Learned estimates of DFT results:

We ran ML-HSE06 on a learned potential's paths on oxygen vacancy diffusion in lanthanum scandate (space group Pnma, #62) (ion charge: -2, path: the easiest) and found that its barrier height for migration is 0.49 eV.
We ran ML-r2SCAN on a learned potential's paths on interstitial yttrium (Yᵢ) diffusion in yttrium(III) selenide (space group Ia3̄, #206) (ion charge: 3, path: the easiest) and found that its barrier height for migration is 1.77 eV.
When oxygen vacancy diffusion in praseodymium(III) oxide (space group P4̄2₁c, #114) (ion charge: -2, path: the easiest) is calculated with ML-r2SCAN on a learned potential's paths, the barrier height for migration is 0.49 eV.
We ran ML-HSE06 on a learned potential's paths on oxygen vacancy diffusion in radium oxide (space group P4/nmm, #129) (ion charge: -2, path: the easiest) and found that its barrier height for migration is 0.60 eV.
When calcium vacancy diffusion in CaBi₂O₄ (space group C2/m, #12) (ion charge: 2, path: the easiest) is calculated with ML-r2SCAN+rVV10 on a learned potential's paths, the barrier height for migration is 0.96 eV.
We ran ML-HSE06 on a learned potential's paths on interstitial bismuth (Biᵢ) diffusion in Bi₂InGaTe₄ (space group I4̄2m, #121) (ion charge: 1, path: the easiest) and found that its barrier height for migration is 0.43 eV.
We ran ML-r2SCAN on a learned potential's paths on phosphorus vacancy diffusion in Ca₂Ni₆P₅ (space group Pmmn, #59) (path: the easiest) and found that its barrier height for migration is 1.18 eV.
We ran ML-r2SCAN+rVV10 on a learned potential's paths on interstitial magnesium (Mgᵢ) diffusion in ordered Mg₀.₅Hg₀.₅Te (space group Pmc2₁, #26) (ion charge: 2, path: the easiest) and found that its barrier height for migration is 0.51 eV.
We ran ML-r2SCAN on a learned potential's paths on magnesium vacancy diffusion in columbite magnesium niobate (ion charge: 2, path: the easiest) and found that its barrier height for migration is 1.65 eV.
We ran ML-r2SCAN on a learned potential's paths on V migration by the vacancy mechanism in Ta2VC2 (space group Cmce) (path: the easiest) and found that its barrier height for migration is 3.62 eV.
We ran ML-r2SCAN on a learned potential's paths on iron vacancy diffusion in Cu₂FeAlO₅ (space group Pna2₁, #33) (ion charge: 1, path: the easiest) and found that its barrier height for migration is 1.33 eV.
We ran ML-r2SCAN+rVV10 on a learned potential's paths on interstitial selenium (Seᵢ) diffusion in ordered Mg₀.₇₅Zn₀.₂₅Se (space group P4̄3m, #215) (path: the easiest) and found that its barrier height for migration is 0.44 eV.
We ran ML-r2SCAN on a learned potential's paths on carbon vacancy diffusion in AlC₂ (space group P6/mmm, #191) (path: the easiest) and found that its barrier height for migration is 1.59 eV.
We ran ML-HSE06 on a learned potential's paths on interstitial tellurium (Teᵢ) diffusion in zinc telluride (space group P6₃mc, #186) (path: the easiest) and found that its barrier height for migration is 0.19 eV.
We ran ML-r2SCAN on a learned potential's paths on interstitial calcium (Caᵢ) diffusion in calcium bromide (space group I4₁/amd, #141) (ion charge: 2, path: the easiest) and found that its barrier height for migration is 0.87 eV.
We ran ML-r2SCAN on a learned potential's paths on O migration by the vacancy mechanism in Ba3PbRuO6 (space group R-3c) (charge: -2, path: the easiest) and found that its barrier height for migration is 1.04 eV.
We ran ML-r2SCAN on a learned potential's paths on interstitial nitrogen (Nᵢ) diffusion in Zr₃InN (space group Pm3̄m, #221) (path: the easiest) and found that its barrier height for migration is 1.43 eV.
We ran ML-HSE06 on a learned potential's paths on interstitial barium (Baᵢ) diffusion in barium selenide (space group Fm3̄m, #225) (ion charge: 2, path: the easiest) and found that its barrier height for migration is 0.76 eV.
We ran ML-HSE06 on a learned potential's paths on oxygen vacancy diffusion in barium oxide (space group Fm3̄m, #225) (ion charge: -2, path: the easiest) and found that its barrier height for migration is 0.78 eV.
We ran ML-r2SCAN on a learned potential's paths on calcium vacancy diffusion in CaMg₁₄ZnO₁₆ (space group Pmmm, #47) (ion charge: 3, path: the easiest) and found that its barrier height for migration is 1.58 eV.
When interstitial sulfur (Sᵢ) diffusion in Ta₃S₂ (space group Aem2, #39) (ion charge: -2, path: the easiest) is calculated with ML-r2SCAN+rVV10 on a learned potential's paths, the barrier height for migration is 1.98 eV.
When boron vacancy diffusion in Ti₅B₆ (space group Cmmm, #65) (path: the easiest) is calculated with ML-r2SCAN on a learned potential's paths, the barrier height for migration is 1.60 eV.
We ran ML-HSE06 on a learned potential's paths on interstitial calcium (Caᵢ) diffusion in Ca₃GeO (space group R3̄m, #166) (ion charge: 2, path: the easiest) and found that its barrier height for migration is 0.24 eV.
When vanadium vacancy diffusion in V₃Fe (space group Pm3̄n, #223) (path: the easiest) is calculated with ML-r2SCAN on a learned potential's paths, the barrier height for migration is 0.50 eV.